Neural-network predictions.

formula; symmetry; system; method; remark; result
GdB2O4(OH); #4; -; ML-r2SCAN meta-GGA; -; ε_∞ 3.27
RbNi(NO2)3; #198; O vacancy; ML-r2SCAN with HSE06 band edges; further charges may be stable; acceptor ionization energy (0/-) 3.69 eV
Be18SiGe2O24; #62; -; ML-r2SCAN meta-GGA; -; ε_∞ 2.94
MgRu2Sb; Fm-3m; (210) surface; ML-r2SCAN+rVV10; -; workfunction 4.14 eV
amorphous Si83Sc17 oxide; -; -; an ML model of a learned potential; -; density ρ 2.35 g/cm^3
SnF3(110) contacted by Ti(10-10); -; -; ML-r2SCAN+rVV10 with HSE06 band edges; this method failed a lab check; φ_Bn 1.06 eV
amorphous Si80Cu20 oxide; -; -; ML-r2SCAN+rVV10; a learned potential made the glass; density ρ 2.57 g/cm^3
Ba3PbHf4O12; #160; -; ML-HSE06 hybrid DFT; -; estimated band gap E_g 4.86 eV
CaPdNiIr2; #129; -; ML-r2SCAN meta-GGA; -; bare plasma frequency ω_pl 4.02 eV
C12H16F4O4; #121; -; ML-r2SCAN+rVV10; -; CBM effective mass 3.3 m0
Nb2SiTe4 homobilayer; -; -; ML-r2SCAN+rVV10; this method failed a lab check; interfacial work of separation 0.327 J/m²
Fm-3m BaS(100) on Fm-3m HfO2(111); -; -; ML-r2SCAN+rVV10 with HSE06 band edges; -; valence band offset of BaS with respect to HfO2 1.86 eV